1. Ca4Zn3O10 (P4/mbm, tetragonal), neutral O vacancy (VO), O-rich regime: ML-r2SCAN meta-GGA defect formation enthalpy ΔHf -0.30 eV
2. interface between Co (0001) and anti-CdI2-structured Ta2C (0001): ML-r2SCAN+rVV10 (remark: this method failed a lab check) separation work 5.37 J m⁻²
3. interface between Ir (001) and orthorhombic perovskite-structured YAlO3 (010): ML-r2SCAN+rVV10 with HSE06 band edges Schottky barrier Φn 4.30 eV
4. amorphous Ti-Al (9 at.% Al, balance Ti, 2.149 g/cc): ML-r2SCAN+rVV10 (remark: a learned potential made the glass) E-modulus 97 GPa
5. BaTe (Fm-3m, cubic), substitutional La impurity at the Ba site (LaBa): ML-HSE06 hybrid DFT (remark: further charges may be stable) ε(+/0) − Ev 2.32 eV
6. Ca2VReO8 (P63, hexagonal): ML-GW (G0W0 from r2SCAN) estimated band gap 5.02 eV
7. Ca4Cd2GeO8 (C2/c, monoclinic), native Ge interstitial (Ge_{i}): ML-HSE06 hybrid DFT (remark: further charges may be stable) ε(0/-) − Ev 3.28 eV
8. amorphous C40H60 at 1.624 g/cm³: ML-r2SCAN+rVV10 (remark: a learned potential made the glass) E-modulus 62 GPa
9. amorphous silicon strontium titanium oxide (Si0.54Sr0.34Ti0.12O1.66): ML-r2SCAN with HSE06's shift (remark: a learned potential made the glass; this method failed a lab check) estimated Tauc-plot optical bandgap 4.57 eV
10. K3Mn3Al5Mo2F30 (Imma, orthorhombic): ML-r2SCAN+U electron band mass 6.6 m₀
11. Cd5Mn2O8 (Immm): ML-r2SCAN+U electron band mass 0.33 m₀
12. Mg0.5625Hg0.4375S/In0.125Ga0.875As0.5625P0.4375 interface, pseudomorphic on GaAs(001): ML-HSE06 + spin-orbit coupling (remark: this method failed a lab check) Ev(Hg0.4375Mg0.5625S) - Ev(In0.125Ga0.875As0.5625P0.4375) -1.24 eV
13. amorphous Hf25.8Mg12.1O59N3.1: ML-r2SCAN with HSE06's shift (remark: a learned potential made the glass; this method failed a lab check) estimated Tauc-plot optical bandgap 4.82 eV
14. Sn3SiO5 (Cc, monoclinic), temperature: 300 K: ML-r2SCAN meta-GGA isotope-pure lattice thermal conductivity (LTC) 1.15 W m⁻¹ K⁻¹
15. Zr24Fe4Cu6N5 (Pmm2, orthorhombic), (1 1 1)-oriented surface: ML-r2SCAN meta-GGA surface energy 1.98 J m⁻²
16. MnCu2Ni2AuO6 (C2/m, monoclinic): ML-r2SCAN+U and HSE06 optical dielectric constant 7.08
17. FrRu(SO4)2 (C2/m, monoclinic): ML-r2SCAN and HSE06 static dielectric constant κ 6.42
18. RuTe2 (Pa-3, cubic), interstitial H (H_{i}): ML-HSE06 hybrid DFT (remark: further charges may be stable) ε(+/0) − Ev 0.78 eV
19. trigonal AlPO4 (0001)/zinc-blende ZnTe (110): ML-r2SCAN+rVV10 with HSE06 band edges Ev(AlPO4) - Ev(ZnTe) -3.52 eV
20. Ni8H (P-3m1, trigonal): ML-r2SCAN meta-GGA compression modulus 217 GPa
21. omega-Hf, Cr as a dilute alloying solute: ML-r2SCAN meta-GGA ΔH_sol (elemental solute reference) 0.85 eV
22. amorphous Te-Se-Ta-Sb (22 at.% Se, 6 at.% Ta and 4 at.% Sb, balance Te): ML-r2SCAN+rVV10 (remark: a learned potential made the glass) mass per unit volume 5.60 g/cm³
23. CaBr2·6H2O (P321, trigonal), substitutional La impurity at the Ca site (LaCa), under the most favorable growth conditions for the defect: ML-r2SCAN+rVV10 with HSE06 band edges (remark: further charges may be stable) formation energy with the Fermi level at midgap 1.35 eV
24. Zr3TiS2O13 (R-3m, rhombohedral): ML-HSE06 hybrid DFT (remark: without LO-TO splitting) ω_max(Γ) 1120 cm-1
25. amorphous Ta-Sc-O (cation ratio Ta:Sc = 91:9): ML-r2SCAN+rVV10 (remark: a learned potential made the glass) mass per unit volume 7.34 g/cm³
26. RbNbO(AsO4)Cl (P4/nmm): ML-HSE06 hybrid DFT estimated band gap 4.62 eV
27. Fe5B3 (I4/mcm, tetragonal), neutral Fe vacancy (VFe), Fe-rich regime: ML-r2SCAN meta-GGA defect formation enthalpy ΔHf 1.92 eV
28. cubic Cu3NbSe4 (110)/cubic SrO (100) junction: ML-r2SCAN+rVV10 (remark: this method failed a lab check) ideal work of separation (W_sep) 0.78 J m⁻²
29. IrCdBi (F-43m, cubic): ML-r2SCAN+rVV10 rigidity modulus 27.2 GPa
30. Zn2BeO3 (P21): ML-r2SCAN meta-GGA Tr(κL)/3 of the isotopically pure material at 300 K (BTE, r2SCAN functional) 17.3 W m⁻¹ K⁻¹
31. Zr2SiN (P63/mmc, hexagonal): ML-r2SCANh enthalpy of formation -1.28 eV atom⁻¹
32. amorphous strontium hafnium lanthanum oxide (Sr0.48Hf0.44La0.08O1.48): ML-r2SCAN+rVV10 (remark: a learned potential made the glass) E-modulus 81 GPa